Every entry in this file is a machine-learned estimate of what the listed functional would return, not a calculated or measured result. Some random noise has been added.

With ML-estimated r2SCAN, the solute segregation energy (energy with the dopant at its preferred interface site less that with it in the semiconductor) for an extra Pd atom between lattice sites at the interface between ScCo and Si(110) (remark: an idealized interface) is -1.5 eV.
Question: For C at a site normally held by Si at the TaCr2/Si(111) interface (remark: an idealized interface), what is the dopant segregation energy (best interface site relative to the semiconductor interior, negative if the interface is preferred) in ML-estimated r2SCAN? Answer: 0.0 eV.
According to ML-estimated r2SCAN, the bulk-to-interface transfer energy (dopant energy at the best interface site minus that in the semiconductor) for an interstitial H atom placed at the PtGe2-on-Ge(111) interface (remark: an idealized interface) equals -1.3 eV.
ML-estimated r2SCAN segregation energy (negative when the best interface site is more stable than a site inside the semiconductor) for the N_Si substitutional defect at the junction of a-Al2O3 and Si3Ge(001) (remark: an idealized interface; a learned potential made the glass): about -2.3 eV.
The table lists the ML-estimated r2SCAN interfacial dopant segregation energy for one Ge atom in place of a host Si atom where HfW2 meets Si(110) (remark: an idealized interface) as -0.30 eV.
Density functional theory with ML-estimated r2SCAN puts the segregation energy (energy change on moving the dopant from inside the semiconductor to its most stable interface site) for Zn at an interstitial site where TaMoN (relaxed from COD 1525430) meets SiGe(110) (remark: an idealized interface) at -1.89 eV.
With exchange and correlation described by ML-estimated r2SCAN, the segregation energy (minimum dopant energy over interface sites minus its energy within the semiconductor) for Sb occupying one Si site at the boundary between Si(110) and a film of Ir (remark: an idealized interface) is -0.6 eV.
The predicted bulk-to-interface transfer energy (dopant energy at the best interface site minus that in the semiconductor) for the YGa6/Si(111) heterointerface hosting a substitutional Te atom (remark: an idealized interface), using ML-estimated r2SCAN, is about -2.0 eV.
In the case of the Zr2Si/Ge(001) heterointerface hosting the Sn_Ge substitutional defect (remark: an idealized interface), the bulk-to-interface segregation energy from ML-estimated r2SCAN is 0.0 eV.
When an interstitial Mn atom placed at the Zr5Ge3 (Mn5Si3 type)-on-Ge(111) interface (remark: an idealized interface) is treated with ML-estimated r2SCAN, the segregation energy per dopant atom is -3.2 eV.
The predicted segregation energy (energy change on moving the dopant from inside the semiconductor to its most stable interface site) for the CuGa2/Si(111) interface with the B_Si substitutional defect (remark: an idealized interface), using ML-estimated r2SCAN, is -0.69 eV.
The entry for interstitial W at the boundary between Ge(110) and a film of Ru (remark: an idealized interface) records the ML-estimated r2SCAN solute segregation energy (energy with the dopant at its preferred interface site less that with it in the semiconductor) as -4.4 eV.
This section concerns a single Ag interstitial sitting between the TiNi2Ga film and the Ge(110) surface (remark: an idealized interface), whose segregation energy (energy change on moving the dopant from inside the semiconductor to its most stable interface site) in ML-estimated r2SCAN is -1.4 eV.
If you need the interface segregation energy (referenced to the dopant inside the semiconductor, negative if the best interface site attracts it) for an extra S atom between lattice sites in the interfacial region of AuZn (relaxed from COD 1510322)/Si(110) (remark: an idealized interface), ML-estimated r2SCAN gives -1.4 eV.
We report the ML-estimated r2SCAN interfacial segregation energy for NiAl on Ge(110) with the Al interstitial at the interface (remark: an idealized interface) as about -2.51 eV.
With ML-estimated r2SCAN, the bulk-to-interface segregation energy for one Sn atom in place of a host Si atom at the plane of contact between NbCo2Ga and Si(001) (remark: an idealized interface) is -1.2 eV.
